These calculated values have been blurred a little, so none is exact.

In the case of a complex of nitrogen on the oxygen site and gallium on the aluminum site (N_{O}–Ga_{Al}) in alpha-Al2O3, the trap level Et − Ev (1+/2+) from approximate PBE0 is about 1.46 eV.
The ΔEc (Bi2Sn2O7 relative to LaAlO3) obtained with approximate r2SCAN+rVV10 with HSE06 band edges for Bi2Sn2O7(110) (Fd-3m) on top of LaAlO3(11-20) (R-3c) is -2.8 eV.
If you need the ΔEm for 3D migration for vacancy-mediated hafnium diffusion on the indium sublattice in bixbyite In2O3 (Ia-3, 2- charge state), approximate r2SCAN gives 2.6 eV.
In the case of Si-doped Al at 650 K, the E_seg,min from approximate r2SCAN is about -0.17 eV.
As for Hf migration by the interstitial mechanism in Y3Al5O12 (Ia-3d, garnet, charge +4) (remark: r2SCAN's barrier changed by -0.31 eV from the smaller supercell to the larger, so it may not be converged in the cell's size; In r2SCAN a form with the displaced host atom further from the guest, or the host further rearranged, lies up to 0.2 eV below the lowest compact form), the ΔEm for 3D migration with approximate HSE06 comes out at about 1.75 eV.
